Estimated by a model fitted to DFT

## monoclinic hafnium dioxide, complex formed by interstitial Na and a F dopant on an O site
ML-HSE06 hybrid DFT results
Eb for Fermi level at the host's own trapped hole's level (positive = bound): -0.17 eV

## 4H-carborundum [P6_3mc], complex formed by a Si self-interstitial and a Cl dopant on a Si site
ML-predicted HSE06 hybrid DFT results
Eb for Cl(Si)^• + Si(i)^•• ⇌ (Cl(Si)–Si(i))^••• (positive = bound): 0.37 eV